Machine-learning estimates, not calculations

Crystal  Functional  Remark  Result
Pnma Nb2C(011) on Fm-3m NbN(100)  ML-estimated r2SCAN+rVV10  -  work of separation per unit area 2.28 J/m^2
titanium (0001) (P6$_{3}$/mmc) with a PdCu$_{3}$ (111) (Pm$\bar{3}$m) overlayer  ML-estimated r2SCAN+rVV10  -  work of separation per unit area 4.36 J/m^2
Pt$_{3}$Sn (111)–rhodium silicide (001) interface  ML-estimated r2SCAN+rVV10  this method has passed no lab check, and failed one on pairs that react  interface separation energy 2.76 J/m^2
ruthenium (0001)–C-terminated Ti$_{3}$AlC (001) interface  ML-estimated r2SCAN+rVV10  this method has passed no lab check, and failed one on pairs that react  interface separation energy 4.51 J/m^2